Rough figures, taken from calculations and perturbed at random

At the approximate HSE06 level, a vacant Si site paired with a single Ge atom replacing Si at nearest-neighbour distance in β-Si3N4 (remark: Ge_Si–v_Si(-4) may not be converged; Ge_Si–v_Si can rearrange into a lower defect) shows a ε(-2/-4) above the valence band maximum of 3.35 eV.